Estimated by a model fitted to DFT

N on O's site next to Re on Mg's site in MgO (Fm-3m) was studied in surrogate HSE06, where its pairing energy ((N<sub>O</sub>–Re<sub>Mg</sub>)<sup>0</sup> formed from N<sub>O</sub><sup>-1</sup> + Re<sub>Mg</sub><sup>+1</sup>, > 0 is attractive) equals 1.43 eV. Within ML-HSE06, a complex of a substitutional arsenic impurity at the zirconium site and a substitutional gallium impurity at the oxygen site in zircon-type ZrSiO<sub>4</sub> is found to have a pairing energy ((As<sub>Zr</sub>–Ga<sub>O</sub>)<sup>+1</sup> formed from As<sub>Zr</sub><sup>+1</sup> + Ga<sub>O</sub><sup>0</sup>, > 0 is attractive) of 2.16 eV. Within estimated HSE06, a complex of a substitutional lanthanum impurity at the gallium site and a substitutional nitrogen impurity at the oxygen site in monoclinic gallium(III) oxide (remark: shallow levels aren't counted) is found to have a transition level ε(0/-1) measured from the VBM of 2.45 eV. In migration by the vacancy mechanism in TiC (Fm-3m) (rock-salt, on Ti's site, paired with a vacancy of Ti) was studied in estimated r²SCAN, where its migration barrier equals 5.33 eV.